{"formula": "amorphous Sm0.6Ta0.4O1.9 gate dielectric on GaN", "xc": "ML-r2SCAN with hybrid band edges", "remark": "a learned potential made the glass; this method failed a lab check; 4f levels left out", "conduction band offset (Sm0.6Ta0.4O1.9 relative to GaN) [eV]": 1.63}
{"formula": "Cs1 F14 O2 P1 W2", "sg": "Cm", "case": "(010) surface plane", "xc": "ML-r2SCAN+rVV10", "E_surf [J/m^2]": 0.15}
{"formula": "a-Al0.76Te0.24O1.62", "xc": "ML-r2SCAN+rVV10", "remark": "a learned potential made the glass", "formation energy per atom (E_form) [eV atom⁻¹]": -2.63}
{"formula": "InSe2F6", "sg": "P-1", "case": "(10-1) surface", "xc": "ML-r2SCAN+rVV10", "ionisation energy [eV]": 7.51}